tetragonal Ga₂Ni₆C (space group P4/mmm) by ML-DFT-r2SCAN → formation energy from the elements -0.2 eV per atom
S-Sb-Si glass (12 at.% Sb and 7 at.% Si, balance S) by an ML model of a learned potential → ρ_mass 2.5 g/cc
hexagonal BiHf₄YS₆ (space group P6₃) by ML-r²SCAN+rVV10 → bulk modulus 89 GPa
rhombohedral AlSm₃O₆(0001) surface (space group R3̄) by ML-DFT-r2SCAN → surface energy γ 1.2 J m-2
Ba3MgZnCu3O8 (space group P2/c) by ML-DFT-r2SCAN (remark: without LO-TO splitting) → maximum zone-center phonon frequency (no LO-TO splitting) 642 1/cm
amorphous Al58As42 oxynitride with 10% N by ML-DFT-r2SCAN (remark: a learned potential made the glass) → predicted Eg including tail states 3.2 eV
In0.25Ga0.75As0.625P0.375/Al0.375Ga0.625As on In0.0625Al0.9375As0.875Sb0.125(001) by ML-HSE06 + spin-orbit coupling (remark: this method failed a lab check) → conduction band offset ΔEc (positive if lower in the first layer) 0.3 eV
rhombohedral MoWHfO₈ (space group R3) by ML-DFT-r2SCAN → effective mass (holes) 7 m_e
cubic Pd₂Fe₃Ga₃N₂ (space group Pm3̄m) by ML-DFT-PBEsol → electron-phonon resistivity at 300 K 52 μΩ cm
crystalline Ta₃WN₄ gate on a-Al₂O₃, with 2 O/nm² at the interface by ML-DFT-r2SCAN (remark: a learned potential made the glass; this method failed a lab check) → effective work function (EWF) 5.5 eV
SiMgON glass (35.1 at.% Si, 3.9 at.% Mg, 34.8 at.% O and 26.2 at.% N) by ML-r²SCAN+rVV10 (remark: a learned potential made the glass) → formation energy per atom -2.1 eV per atom
rhombohedral Nb₃TiLaSr₃O₁₂(0001) surface (space group R3̄m) by ML-DFT-r2SCAN → vacuum work function 2.9 eV
hexagonal C₆H₉N₃S₃ (space group P6₃/m), neutral point defect V_N, N-rich by ML-r²SCAN+rVV10 → ΔEf 2.3 eV
tetragonal Zn₂HgMgS₄ (space group I4̄2m), point defect P_S, in the growth that favours it most by ML-r²SCAN with HSE06 band edges (remark: further charges may be stable) → defect formation energy at mid-gap 1.8 eV
cubic Zn₃Sb₄O₆F₆ (space group I4̄3m) by ML-DFT-PBEsol → electronic dielectric constant 3.8
Tl(0001) bonded to baddeleyite-type HfO₂(111) by ML-r²SCAN+rVV10 with HSE06 band edges → ΦBn 1.3 eV
Tl(0001) bonded to Nb₂O₅(111) by ML-r²SCAN+rVV10 with HSE06 band edges → ΦBn 0.5 eV
monoclinic LuGdSiO₅ (space group P2₁/c) by ML-DFT-r2SCAN → formation energy from the elements -3.6 eV per atom
ZnSe0.3125Te0.6875/AlAs0.9375Sb0.0625 on GaSb(110) by ML-HSE06 + spin-orbit coupling (remark: this method failed a lab check) → conduction band offset ΔEc (positive if lower in the first layer) -0.2 eV
Os(0001) bonded to rutile-type SiO₂(110) by ML-r²SCAN+rVV10 with HSE06 band edges → ΦBn 3.9 eV
NaOH·H2O (space group Pbca), (001) surface by ML-DFT-r2SCAN → surface energy γ 0.3 J m-2
triclinic Ti₅As₆O₂₅ (space group P1), neutral point defect V_O, O-rich by ML-DFT-r2SCAN → ΔEf 1.8 eV
SiBaON glass (27.4 at.% Si, 14.1 at.% Ba, 37.4 at.% O and 21 at.% N) by ML-r²SCAN+rVV10 (remark: a learned potential made the glass) → mass density ρm 3.9 g/cc
film of Pd on AlGaN₂(101̄0) by ML-DFT-r2SCAN → interface energy E_int 1.3 J m-2